Values estimated by a neural network for real and hypothetical materials (not first-principles results).

ML-r2SCAN run on cubic ScCo2Mg [Fm-3m, #225], (331) facet finished: vacuum work function = 3.68 eV
ML-r2SCAN run on monoclinic SrLaMg4Sc2Te4 [Cm, #8], (31-1) facet finished: vacuum work function = 3.18 eV